## TaMn2Pt9 (P4/mmm)
ML-DFT (r2SCAN) results
spin polarisation of the current: 9 %

## V6TaIn (R-3m)
ML-DFT (r2SCAN) results
spin polarisation of the current: 2 %

## intermetallic Mn2Co3Zn (P4/mmm)
ML-DFT (r2SCAN) results
spin polarisation of the current: 38 %

## LaPdNpAu3 (P21/m)
ML-r2SCAN+rVV10 results
spin polarisation of the current: -12 %